Estimates, from a fitted model

For each compound: ML-estimated highest phonon frequency [cm-1]; ML-estimated bulk modulus [GPa]; ML-estimated heat of formation [eV/at.]; ML-estimated Young's modulus E [GPa]
Cs2NaV(CB)6: 1400, 90, -0.22, 162
K₀.₄Tl₀.₆Se: 210, 20, -0.64, 28.3
Sr2AlPrSe5: 360, 47, -1.93, 63
R32 EuFe3B4O12: 1300, 160, -2.45, 162
Gd₂SiB₂S₈: 810, 64, -1.33, 77
Cd₀.₂Mg₀.₈Se: 310, 51, -1.32, 42.8
CsKPdC₂: 1800, 30, -0.07, 35.1
AgSbTe: 170, 35, -0.10, 42.0
CdIrO₃ (Pnma, #62): 620, 200, -1.06, 161
SrFe₂B₂: 630, 90, -0.22, 140
Bi1.5Sb0.5Te3: 150, 37, -0.15, 48.9
LiAsO₄: 1000, 37, -1.29, 58
P6/mmm P0.96As0.04: 520, 26, -0.01, 51
Li₃VSe₄: 440, 14, -1.03, 14.8
Na₃BiTe₃: 170, 19, -0.73, 25.2
Au₅B₂Pd₅: 510, 170, -0.15, 110